Machine-learning estimates, not calculations

estimated DFT-HSE06 gives Ta on Ga's site next to interstitial O in zinc-blende GaP (space group F-43m) (remark: shallow levels aren't counted) a (+/0) CTL above the VBM of 1.24 eV. surrogate DFT-HSE06 predicts that a Ga-on-O substitution paired with an In-on-Zr substitution in monoclinic O2Zr (remark: shallow levels aren't counted) has a (0/-) CTL above the VBM of 3.19 eV.